Q: What does ML-r2SCAN give for Y$_{3}$Fe$_{2}$Co$_{7}$(0001) (No. 166)?
A: The electron work function is 2.81 eV.

Q: What does ML-r2SCAN give for the (001) surface of YPd2Ti5 (Immm)?
A: The electron work function is 3.22 eV.

Task: estimate the ML-r2SCAN result for Sc$_{4}$TiN$_{5}$(0 0 1) (No. 12).
Answer: electron work function 2.89 eV

Task: estimate the ML-r2SCAN result for the (0001) surface of Cu3Ca2Se2 (R-3m).
Answer: electron work function 4.24 eV